Estimates, from a fitted model

For each compound: ML-estimated elastic constant C44 [GPa]; ML-estimated thermal conductivity [W/(m K)]; ML-estimated enthalpy of formation [eV/at.]; ML-estimated bulk modulus [gigapascals]
SnCd2, 16.2 37.8 -0.01 45.9
VScCe, 21.4 4.12 0.01 53
Sn3P4, 38.6 5.1 -0.15 47.1
SiNbIr4, 130 8.3 -0.56 301
PtFeK2Se3, 10.1 1.38 -0.9 24.8
Mn2.43Fe0.47Ca0.12V0.0792Al1.9008Si3O12, 95 4.36 -2.9 176
Sm3ScO6 (R-3), 63 4.06 -3.9 149
DyNbGe, 61 10.2 -0.71 105
Hf0.96Sc0.04V2, 25.7 13.4 -0.07 124
Tm2H12Mn3, 43.8 4.09 -0.33 73
Zr0.86Sc0.14Al3, 83 32.5 -0.51 102
Co1.14Pt0.86, 114 51 -0.10 227
AgPrCs2Br6, 6.8 0.320 -1.9 20.8
I2AgSbCl6, 7.2 0.53 -0.59 12.7
Cu2HoCB2, 51 19.9 -0.36 159
C2CuO6Sr, 23.0 2.45 -1.9 68